Surrogate-model predictions

ML-predicted r²SCAN+rVV10 run on Zr3O(0001) on top of nickel(II) sulfide (11-20) finished: ideal work of separation (W_sep) = 4 J/m^2
ML-predicted r²SCAN+rVV10 run on tantalum digermanide (10-10) on top of trinickel silicide (110) finished: ideal work of separation (W_sep) = 4.4 J/m^2